Estimates only: a machine-learned model predicted what each named method would give, and no value below is a calculation or measurement. Some random noise has been added.

If ML-estimated HSE06 is used for S on Si's site next to interstitial Hf in zinc-blende SiGe (F-43m, an ordered alloy), the resulting complex binding energy (neutral pair from neutral constituents, energy released on pairing) is 1.60 eV.
[ML-estimated HSE06] The binding energy (positive if they attract) (between neutral defects) for silicon-site chromium next to germanium-site vanadium in zincblende SiGe (alloy with ordered site occupancy) is 2.89 eV.
At the ML-estimated HSE06 level, the stepwise interstitial binding energy for the O_i defect held at a single MgV defect in Si (remark: all defects neutral) is 2.6 eV.
Entry for interstitial N next to interstitial S in diamond cubic Si (Fd-3m): ML-estimated HSE06 complex binding energy for neutral defects (energy released on pairing) = 1.6 eV.
The ML-estimated HSE06 functional places the interstitial trapping energy (energy before capture minus energy after, neutral charge states throughout) for the defect in elemental silicon (Si) made by adding an interstitial Cr atom to a vacancy whose nearest neighbours include three Bi at 1.5 eV.
The ML-estimated HSE06 functional places the pair binding energy (neutral defects, positive = bound) for the Ca_{Ge}-Co_{Ge} associate in zinc blende Si0.5Ge0.5 (ordered mixed crystal) at 1.10 eV.
With the ML-estimated HSE06 functional, the binding energy of the complex (> 0 is attractive) for neutral pair from neutral constituents for Zn on Ge's site next to interstitial Fe in zinc-blende SiGe (F-43m, an ordered alloy) works out to about 1.9 eV.
